Estimated by a model fitted to DFT

At the ML-r²SCAN+rVV10 level, P6422 TaSi2(10-10) on Pnma LaLuO3(100) (remark: this method failed a lab check: work of separation) shows a work of interfacial separation of 2 J/m2.